Neural-network predictions for materials that may not exist (not first-principles results)

ML-r²SCAN run on sodium beryllium phosphate in C2/m finished: hole mass = 4.5 m_e
ML-r²SCAN run on Rb3SbO4 in Cmmm finished: hole mass = 3.8 m_e